These calculated values have been blurred a little, so none is exact

Task: estimate the approximate r2SCAN result for interstitially diffusing Pd carrying total charge 0 in BN [P63/mmc] (hexagonal).
Answer: energy barrier for diffusion (excluding formation) (within the (0 0 1) plane) 0.05 eV